Properties predicted by machine learning for known or invented materials (not simulated directly).

Ni2BiTe2 homobilayer / ML-r2SCAN+rVV10 (remark: this method failed a lab check) / work of separation 0.443 J/m^2
ZnSe homobilayer / ML-r2SCAN+rVV10 (remark: this method failed a lab check) / work of separation 0.321 J/m^2
AlSe homobilayer / ML-r2SCAN+rVV10 (remark: this method failed a lab check) / work of separation 0.224 J/m^2
PdBr2 homobilayer / ML-r2SCAN+rVV10 (remark: this method failed a lab check) / work of separation 0.262 J/m^2